Rough figures, taken from calculations and perturbed at random

4H-SiC, defect pair of vanadium on the Si site and a Si-on-C antisite by approximate HSE06 => transition level above valence band (0/-1) 2.12 eV
AlN (P63mc), P migration by the interstitial mechanism, wurtzite, charge -1 by approximate HSE06 => migration enthalpy (in all three dimensions) 1.62 eV
monoclinic HfO2, complex of a Ba_Hf substitution and niobium replacing a hafnium atom by approximate HSE06 (remark: the host may rearrange around Ba_Hf–Nb_Hf(+1)) => thermodynamic charge transition level (+1/-1) from the valence band 1.7 eV
β-Ga2O3, first-neighbour pair formed by an extra O atom between lattice sites and one Ti atom in place of a host Ga atom by approximate HSE06 => thermodynamic charge transition level (+2/+1) from the valence band 1.06 eV
diamond-cubic Ge, Ga substituting for Ge next to C occupying one Ge site by approximate HSE06 => energy gain upon C_Ge(0) + Ga_Ge(-1) → C_Ge–Ga_Ge(-1) 0.65 eV
α-Al2O3, one C atom in place of a host Al atom in the first coordination shell of C on the O sublattice by approximate HSE06 (remark: a level of C_Al–C_O may be missing) => fixed-charge binding energy for C_Al(0) + C_O(-1) → C_Al–C_O(-1) 5.44 eV
quartz (SiO2) (P3221), single O vacancy in the first coordination shell of a single C atom replacing O by approximate HSE06 (remark: the host may rearrange around C_O–v_O(+4); C_O–v_O(+4) may not be converged) => binding energy (positive if they attract) (C_O(+2) + v_O(+2) → C_O–v_O(+4)) -2.35 eV
monoclinic ZrO2, complex of Ga occupying one Zr site and the Sr-on-Zr substitution at nearest-neighbour separation by approximate HSE06 (remark: the host may rearrange around Ga_Zr–Sr_Zr(0); the host may rearrange around Sr_Zr(0)) => neutral complex dissociation energy 1.14 eV
diamond cubic Si, C_Si-P_Si pair by approximate HSE06 => binding energy with pair and constituents neutral -0.39 eV
fluorite CaF2, vacancy left by a missing Ca atom immediately neighbouring a single F vacancy by approximate HSE06 => binding energy (attraction positive) for v_Ca(-2) + v_F(+1) → v_Ca–v_F(-1) 1.27 eV
wurtzite GaN (P63mc), C-on-Ga substitution and In substituting for Ga on neighbouring sites by approximate HSE06 => pair binding energy (C_Ga(+1) + In_Ga(0) + e⁻ → C_Ga–In_Ga(0)) 0.14 eV
zinc-blende InP, Be on In's site next to Sn on In's site by approximate HSE06 => energy released by the reaction Be_In(-1) + Sn_In(+1) → Be_In–Sn_In(0) -0.27 eV